Estimated by a model fitted to DFT

film of cubic RuS2(100) on PbFCl-type NdOCl(001) | ML-predicted r2SCAN+rVV10 | work of separation: 0.9 J/m²
Fd-3m PrMg2(110) on I4/mmm Bi2O2Te(103) | ML-predicted r2SCAN+rVV10 (remark: this method failed a lab check: work of separation) | work of separation: 2.4 J/m²
Ir(001) deposited on Co2Si-type Ni2Si(101) | ML-predicted r2SCAN+rVV10 (remark: this method has passed no lab check, and failed one on pairs that react) | work of separation: 4.9 J/m²
film of rhombohedral Sb(0001) on fcc Co(111) | ML-predicted r2SCAN+rVV10 | work of separation: 1.7 J/m²